Surrogate-model predictions

cubic YB12(111) on cubic YIr2(111) by ML-r2SCAN+rVV10 => W_sep 5.78 J/m^2
Fm-3m Rb2S(110) on R-3 ZnSnF6(01-12) by ML-r2SCAN+rVV10 => W_sep 0.65 J/m^2
Mo(110) on MoB2(01−12) (rhombohedral MoB2 structure) by ML-r2SCAN+rVV10 (remark: this method has passed no lab check, and failed one on pairs that react) => W_sep 4.4 J/m^2
Fm-3m TiN(100) on Fm-3m ZrO2(111) by ML-r2SCAN+rVV10 (remark: this method failed a lab check: work of separation) => W_sep 1.55 J/m^2
tetragonal CdSiAs2(110) on tetragonal AgAuF4(110) by ML-r2SCAN+rVV10 => W_sep 1.06 J/m^2
F-43m BAs(111)B on R-3m Al4C3(0001) by ML-r2SCAN+rVV10 => W_sep 1.89 J/m^2
cubic FeCo(110) on rhombohedral KYS2(0001) by ML-r2SCAN+rVV10 (remark: this method failed a lab check: work of separation) => W_sep 0.39 J/m^2
tetragonal ZrH2(112) on monoclinic HfO2(10-1) by ML-r2SCAN+rVV10 (remark: this method failed a lab check: work of separation) => W_sep 2.38 J/m^2
orthorhombic PtSi(101) on hexagonal Hf5Al3N(0001) by ML-r2SCAN+rVV10 => W_sep 3.61 J/m^2
rhombohedral LaAlO3(01-12) on tetragonal TmOI(001) by ML-r2SCAN+rVV10 => W_sep 0.42 J/m^2
orthorhombic PdGe(011) on tetragonal YB4(100) by ML-r2SCAN+rVV10 => W_sep 2.21 J/m^2
cubic SrHg(100) on tetragonal TiAl(110) by ML-r2SCAN+rVV10 => W_sep 2.16 J/m^2
tetragonal SrCu2O2(100) on hexagonal WS2(0001) by ML-r2SCAN+rVV10 => W_sep 0.69 J/m^2
cubic Ta(110) on orthorhombic V2B3(111) by ML-r2SCAN+rVV10 => W_sep 4.89 J/m^2
hexagonal FeSn(20-21) on cubic Li(110) by ML-r2SCAN+rVV10 => W_sep 1.71 J/m^2
Cmcm HfGe2(010) on R-3 Y6WO12(10-11) by ML-r2SCAN+rVV10 (remark: this method failed a lab check: work of separation) => W_sep 1.55 J/m^2
tetragonal WO3(001) on cubic Rb2TeCl6(100) by ML-r2SCAN+rVV10 => W_sep 0.19 J/m^2
trigonal Ta2C(0001) on cubic ZnS(110) by ML-r2SCAN+rVV10 (remark: this method failed a lab check: work of separation) => W_sep 2.66 J/m^2
Fm-3m NbN(100) on I-42d CdGeAs2(101) by ML-r2SCAN+rVV10 (remark: this method failed a lab check: work of separation) => W_sep 0.66 J/m^2
trigonal V6C5(0001) on hexagonal Ti(0001) by ML-r2SCAN+rVV10 => W_sep 6.47 J/m^2
cubic PrB6(111) on hexagonal Ti3AlC2(0001) by ML-r2SCAN+rVV10 => W_sep 3.7 J/m^2
Cu(001) bonded to Na2O(110) by ML-r2SCAN+rVV10 (remark: this method failed a lab check: a work of adhesion's change between two substrates) => W_sep 1.1 J/m^2
cubic VH2(111) on monoclinic SrBiO3(011) by ML-r2SCAN+rVV10 (remark: this method failed a lab check: work of separation) => W_sep 1.91 J/m^2
orthorhombic La3TaO7(110) on hexagonal ZnO(0001)A by ML-r2SCAN+rVV10 => W_sep 2.26 J/m^2